Estimated by a model fitted to DFT

- monoclinic HfO2, complex of a Mg_Hf substitution and an extra, interstitial Co atom: surrogate HSE06 binding energy of the pair in charge state -3 0.21 eV
- alpha-Al2O3 (space group R-3c), substitutional selenium on the oxygen sublattice paired with substitutional zinc on the aluminum sublattice: ML-estimated HSE06 complex binding energy for total charge +2 1.78 eV
- wurtzite AlN, complex of an O_N substitution and Sn substituting for Al: ML-predicted HSE06 binding energy of the neutral pair 2.97 eV
- 4H-SiC, nearest-neighbor pair of an extra, interstitial Fe atom and an As_Si substitution: estimated HSE06 defect-pair binding energy for As_Si(+1) + Fe_i(+1) → As_Si–Fe_i(+2) -0.56 eV